Estimates, from a fitted model

For each compound: ML-estimated stiffness coefficient C44 [GPa]; ML-estimated bulk modulus K [gigapascals]; ML-estimated thermal conductivity [W/mK]
LiCaCl3: 14.6, 29, 1.51
GaV₂: 103, 150, 15.0
Mn₀.₉₀₁₆Co₀.₀₇₈₄Mg₀.₀₁Ca₀.₀₁CO₃: 41.8, 110, 4.00
Mg3Ga: 23.5, 44, 54
Cs₄Mg₃Sn₂Br₁₈: 6.2, 12, 0.458
Y0.9Er0.1: 25.6, 41, 9.5
PbMg₀.₂₅Nb₀.₇₅O₃ (Pm-3m): 65, 100, 1.39
AgH0.9F0.1: 18.0, 58, 8.8
Rb₉Mn₂Cd₃F₂₃: 13.7, 38, 0.97
HoNb₁.₉₅Ti₀.₀₅: 20.5, 100, 10.7
MnIn: 50, 64, 20.1
Cs3N: 1.67, 10, 0.77
Mn₂HgBr₅: 8.6, 20, 0.79
LiAsBr₆: 8.7, 12, 0.90
ZrCoAl: 92, 140, 10.9
Hf5Si3: 102, 150, 18.0
Rb₃GdCl₆: 6.4, 17, 0.96
Cu0.07Ti0.93: 41.8, 100, 11.7
OFe2: 31.8, 130, 10.8
GeO (F-43m): 34.8, 33, 6.9
Tl₃PO₄: 11.5, 20, 1.18
Sc₂Ni₃: 47.9, 130, 24.7
Rb₂Tl₃In₃Te₇: 9.1, 17, 0.408
Bi2C9O12: 9.1, 19, 2.38